Crystal; Space group; Method; Conduction-band spin splitting Δ_c [meV]
C14H19NO4S; P2_1; ML-r²SCAN with spin–orbit coupling; 0.0